Estimates for ideal, clean interfaces

| Crystal | Theory | Remark | Result |
|---|---|---|---|
| hexagonal lanthanum(0001)/BaAg5(11-21) interface | surrogate r2SCAN+rVV10 | - | work of separation (WoS) 1.83 J/m² |
| hexagonal cadmium sulfide (10-10)/YNiBi(100) interface | surrogate r2SCAN+rVV10 | - | work of separation (WoS) 1.2 J/m² |
| P63/mmc BN(0001) on Fddd BaAu2P4(011) | surrogate r2SCAN+rVV10 | - | work of separation (WoS) 0.33 J/m² |
| rhodium(100)/Zr3Si(110) interface | surrogate r2SCAN+rVV10 | - | work of separation (WoS) 5.76 J/m² |
| tungsten carbide (10-10)/yttrium platinum antimonide (100) interface | surrogate r2SCAN+rVV10 | this method failed a lab check: work of separation | work of separation (WoS) 2.66 J/m² |
| TiRu(111)/calcium(100) interface | surrogate r2SCAN+rVV10 | - | work of separation (WoS) 2.76 J/m² |
| tin(110)/lanthanum dihydride (110) interface | surrogate r2SCAN+rVV10 | - | work of separation (WoS) 1.43 J/m² |
| thallium bromide (110)/BaPdS2(110) interface | surrogate r2SCAN+rVV10 | - | work of separation (WoS) 0.49 J/m² |
| P42/mnm MgF2(100) on F-43m LiZnN(100) | surrogate r2SCAN+rVV10 | - | work of separation (WoS) 0.48 J/m² |
| RuGa2(001)/lithium telluride (111) interface | surrogate r2SCAN+rVV10 | - | work of separation (WoS) 0.9 J/m² |
| titanium(10-11)/SrNbO3(010) interface | surrogate r2SCAN+rVV10 | - | work of separation (WoS) 3.35 J/m² |
| interface between platinum(001) and Ca-terminated calcium titanate (010) | surrogate r2SCAN+rVV10 | this method failed a lab check: a work of adhesion's change between two substrates | interfacial cleavage energy 1.28 J/m² |
| lutetium(0001)/strontium fluoride (111) interface | surrogate r2SCAN+rVV10 | this method failed a lab check: work of separation | work of separation (WoS) 0.86 J/m² |
| Nb2Se3(10-1)/indium(001) interface | surrogate r2SCAN+rVV10 | - | work of separation (WoS) 0.61 J/m² |
| holmium(0001)/hafnium monosilicide (110) interface | surrogate r2SCAN+rVV10 | - | work of separation (WoS) 2.88 J/m² |
| thulium(0001)/magnesium germanide (110) interface | surrogate r2SCAN+rVV10 | this method failed a lab check: work of separation | work of separation (WoS) 2.06 J/m² |
| dimolybdenum nitride (001)/barium triselenide (100) interface | surrogate r2SCAN+rVV10 | this method failed a lab check: work of separation | work of separation (WoS) 2.37 J/m² |
| Pd3B(001)/calcium cyanamide (01-12) interface | surrogate r2SCAN+rVV10 | this method failed a lab check: work of separation | work of separation (WoS) 1.05 J/m² |
| titanium disilicide (001) (Fddd)/lead fluoride (110) interface | surrogate r2SCAN+rVV10 | this method failed a lab check: work of separation | work of separation (WoS) 1.14 J/m² |
| diplatinum silicide (112)/Ta2GaC(0001) interface | surrogate r2SCAN+rVV10 | - | work of separation (WoS) 4.65 J/m² |
| holmium arsenide (100)/dihafnium silicide (001) interface | surrogate r2SCAN+rVV10 | - | work of separation (WoS) 2.51 J/m² |
| thorium(100)/SrSn(010) interface | surrogate r2SCAN+rVV10 | - | work of separation (WoS) 1.05 J/m² |
| lead sulfide (100)/AgScO2(0001) interface | surrogate r2SCAN+rVV10 | - | work of separation (WoS) 1.38 J/m² |
| Hf5Ge3(10-10)/calcium zirconate (100) interface | surrogate r2SCAN+rVV10 | this method failed a lab check: work of separation | work of separation (WoS) 2.44 J/m² |
| VIr3(110)/TmIn3(110) interface | surrogate r2SCAN+rVV10 | - | work of separation (WoS) 3.78 J/m² |
| P63/mmc Pt2Si3(10-10) on P4132 Ta3Al2C(110) | surrogate r2SCAN+rVV10 | - | work of separation (WoS) 3.49 J/m² |
| Fm-3m HfN(100) on Fm-3m CaO(100) | surrogate r2SCAN+rVV10 | this method failed a lab check: work of separation | work of separation (WoS) 0.7 J/m² |
| cesium dichloroiodide (11-20)/germanium(111) interface | surrogate r2SCAN+rVV10 | - | work of separation (WoS) 0.88 J/m² |
| rubidium auride oxide (100)/barium molybdate (001) interface | surrogate r2SCAN+rVV10 | - | work of separation (WoS) 0.68 J/m² |
| Ti3AlN(110)/aluminum arsenide (110) interface | surrogate r2SCAN+rVV10 | this method failed a lab check: work of separation | work of separation (WoS) 2.89 J/m² |
| yttrium diboride (11-20)/AlInP2(112) [zincblende (110)] interface | surrogate r2SCAN+rVV10 | this method failed a lab check: work of separation | work of separation (WoS) 2.28 J/m² |
| strontium disulfide (100)/lanthanum oxysulfide (01-11) interface | surrogate r2SCAN+rVV10 | - | work of separation (WoS) 0.73 J/m² |